Wherever a method is named below, the value is a machine-learned estimate of what it would give, not a calculation or measurement. Some random noise has been added.

Here the relaxed separation work for the Au(111)/B-ended ReB2(0001) (rhenium diboride structure) boundary decorated with H at an areal density of 2.0 nm^-2 (remark: this method has passed no lab check, and failed one on pairs that react) is given by surrogate r2SCAN+rVV10 as 1.25 J/m².
The value we adopt for the surrogate r2SCAN+rVV10 impurity-modified work of separation of the Al(001)/aluminium diboride-type MgB2(10-11) boundary decorated with 1.5 atoms of F per square nanometre (remark: this method has passed no lab check, and failed one on pairs that react) is about 2.01 J/m2.
For the relaxed separation work of Ag(111) in contact with ε-TaN-type TaN(10-11) across an interface containing 13.8 B atoms per square nanometre (remark: not checked against measurements), surrogate r2SCAN yields 1.1 J/m².
Note on the TiN(001)/Si2N2O(110) (sinoite structure) junction incorporating 11.1 atoms of Al per square nanometre (remark: not checked against measurements): relaxed work of separation (cost per unit area of detaching the film, with the impurity on the more favourable face) with surrogate r2SCAN is about 1.2 J/m².
In surrogate r2SCAN, the relaxed separation work (lower of the values for leaving the impurity on the film or on the substrate) associated with the interface between Al(001) and TaSi2(0001) (C40 structure) containing an amount of S equivalent to 1/3 ML (remark: not checked against measurements) is about 1.41 J/m2.
This section concerns the Ir(111)/Nb2O5(110) (B-type pentoxide structure) junction incorporating a sheet density of 5.4e14 S atoms per cm² (remark: this method failed a lab check: a work of adhesion's change between two substrates), whose relaxed work of separation (cost per unit area of detaching the film, with the impurity on the more favourable face) in surrogate r2SCAN+rVV10 is 0.4 J/m2.
Surrogate r2SCAN work of separation for an overlayer of AgMg(110) on fluorite-type CoSi2(111) with 6.6 P atoms per square nanometre at the buried interface (remark: not checked against measurements): 1.57 J/m².
The surrogate r2SCAN functional places the relaxed work of separation (impurity left on the energetically preferred surface) for an overlayer of Cd(0001) on ZrO2(101) (tetragonal zirconia structure) with a sheet density of 1.2e15 B atoms per cm² at the buried interface (remark: not checked against measurements) at about 0.70 J/m².
The value we adopt for the surrogate r2SCAN interfacial work of separation of a film of Rh(001) on rutile-type TiO2(110) with 0.27 ML of S at the interface (remark: not checked against measurements) is 0.17 J/m².
With the surrogate r2SCAN functional, the work of separation for a film of Ag(001) on V-ended SrVO3(001) (cubic perovskite structure) with 9.6 atoms/nm² of S at the interface (remark: not checked against measurements) works out to 0.4 J/m².
Q: What is the surrogate r2SCAN+rVV10 relaxed separation work (lower of the values for leaving the impurity on the film or on the substrate) for W(110) on Hf-ended SrHfO3(101) (orthorhombic perovskite structure) with an amount of Cr equivalent to 0.67 ML where the two meet (remark: this method failed a lab check: a work of adhesion's change between two substrates)? A: 2.4 J/m².
For a system consisting of the Cr(110)/rock salt-type NaF(001) junction incorporating B at 11.2 atoms per nm² (remark: not checked against measurements), the surrogate r2SCAN relaxed film-substrate work of separation is 0.20 J/m².
We consider Ta-ended TaN(0001) (tungsten carbide structure) covered first with 1.9e14 atoms/cm² of B and then with Rh(111) (remark: this method has passed no lab check, and failed one on pairs that react), for which the surrogate r2SCAN+rVV10 relaxed separation work is about 6.2 J/m².
